Estimates for ideal, clean interfaces

Crystal, Functional, Remark, Interfacial work of separation [J/m^2]
PdTe(10-10)/SrHfO3(001), surrogate r2SCAN+rVV10, this method failed a lab check: work of separation, 0.7
TaP(001)/AgBr(100), surrogate r2SCAN+rVV10, this method failed a lab check: work of separation, 2.3
Hf5Al3N(10-10)/ScPd3(100), surrogate r2SCAN+rVV10, -, 4.4
NbFeSb(110)/cubic CuI(100), surrogate r2SCAN+rVV10, -, 0.9
Mg4Nb2O9(0001)/ZnGeO3(0001), surrogate r2SCAN+rVV10, -, 2.3
BaMoO3(100)/Ta2Ni(101), surrogate r2SCAN+rVV10, -, 3.3
Zr5Te6(11-20)/V3Sb(110), surrogate r2SCAN+rVV10, -, 3.3
Pm-3m NiAl(110) on P63/mmc Zr2InN(0001), surrogate r2SCAN+rVV10, -, 4.1
NdB6(111)/Cs2P3(001), surrogate r2SCAN+rVV10, this method failed a lab check: work of separation, 0.3
NbRh3(100)/Cu(110), surrogate r2SCAN+rVV10, -, 3.7
P-3m1 Ti2O(10-10) on R32 Ni3S2(10-11), surrogate r2SCAN+rVV10, -, 4
ZrIr3(111)/AlInN2(010) [wurtzite (10-10)], surrogate r2SCAN+rVV10, this method failed a lab check: work of separation, 2.7
Ge2Sb2Te5(0001)/SrIn2P2(0001), surrogate r2SCAN+rVV10, -, 1.1
HfO2(010) [Pbca]/TiS3(001), surrogate r2SCAN+rVV10, -, 0.3
hexagonal Co(0001)/LaSeF(0001), surrogate r2SCAN+rVV10, this method failed a lab check: work of separation, 1
ScNi2(111)/ε-GaSe(0001), surrogate r2SCAN+rVV10, this method failed a lab check: work of separation, 1.4